Surrogate-model predictions

wurtzite ZnO (P6_3mc), migration of the Sr_Zn–V_Zn pair, charge state -2 | ML-predicted HSE06 | migration barrier: 1.5 eV
h-BN, Sc_B-N_B | ML-HSE06 | complex binding energy ((N_B–Sc_B)⁰ formed from N_B⁰ + Sc_B⁰, energy cost of separating the pair): 1.02 eV
θ-Al2O3 (C2/m), C_i migration, charge state 0 | surrogate HSE06 | migration barrier: 1.34 eV
Cu2O (Pn-3m), Nb_Cu-C_O | ML-predicted HSE06 (remark: shallow levels aren't counted) | E(+1/0) - E_VBM: 0.79 eV
ZB InP, Hf_In-Ga_P | estimated HSE06 (remark: shallow levels aren't counted) | E(0/-1) - E_VBM: 0.8 eV
monoclinic ZrO2 (P2_1/c), Hf_Zr-Ba_Zr | ML-estimated HSE06 | complex binding energy (neutral pair from neutral constituents, energy cost of separating the pair): 0.04 eV
bixbyite In2O3 (Ia-3), Cu on In's site next to Ni on In's site | ML-HSE06 | complex binding energy ((Cu_In–Ni_In)⁻¹ formed from Cu_In⁰ + Ni_In⁻¹, energy cost of separating the pair): 0.53 eV
4H-SiC, N_C-Al_C | ML-estimated HSE06 (remark: shallow levels aren't counted) | E(+1/0) - E_VBM: 0.95 eV
beta-Si3N4 (P63/m), Al on Si's site next to interstitial Fe | ML-HSE06 | complex binding energy (neutral pair from neutral constituents, energy cost of separating the pair): 3.42 eV
α-quartz SiO2 (P3221), Ga on Si's site next to interstitial H | surrogate HSE06 (remark: shallow levels aren't counted) | E(0/-2) - E_VBM: 6.44 eV
diamond cubic Si, Li_i-Cl_i | estimated HSE06 | complex binding energy ((Cl_i–Li_i)⁰ formed from Cl_i⁰ + Li_i⁺¹ + e⁻, energy cost of separating the pair): 0.68 eV
hexagonal GaN, O_i-F_i | surrogate HSE06 | complex binding energy ((F_i–O_i)⁺¹ formed from F_i⁺¹ + O_i⁰, energy cost of separating the pair): 1.31 eV